# Approximate values from a learned model for known or invented materials

| Compound | Symmetry | Method | Predicted energy gap [eV] |
|---|---|---|---|
| monoclinic TaAl₂Si₃O₁₂ | P2₁/m | ML-HSE | 1.50 |
| monoclinic Na₂VIF₈ | C2/m | ML-HSE | 2.89 |
| Rb2ThBr5Cl | I4mm | ML-HSE | 5.20 |
| CaTaCu2As3 | C2 | ML-HSE | 0.35 |
| orthorhombic KSnB₃O₆ | C222₁ | ML-HSE | 4.94 |
| benitoite-type KCaP₃O₉ | - | ML-HSE | 7.02 |
| FrCuH2 | Cmcm | ML-HSE | 2.18 |
| Mg2AgAlPo4 | I-42m | ML-HSE | 1.30 |
| Cs2MgNiAs2O8 | Pnma | ML-HSE | 5.09 |
| trigonal BaGdIO₆ | P3̄1c | ML-HSE | 4.40 |
| cubic Zr₃Sc₂WO₁₁ | Fd3̄m | ML-HSE | 1.47 |
| rhombohedral CaNaZrNbO₆ | R3 | ML-HSE | 5.12 |
| cubic Cs₄PbSr₃I₁₂ | Im3̄ | ML-HSE | 4.18 |
| Tl2CuNiP2O8 | C2 | ML-HSE | 3.21 |
| hexagonal Sr₃Rh₂MoO₉ | P6₃/mmc | ML-HSE | 2.04 |
| monoclinic Zn₄Cu₈SnHg₃Se₁₆ | P2₁/c | ML-DD-RSH-CAM with spin-orbit coupling | 0.75 |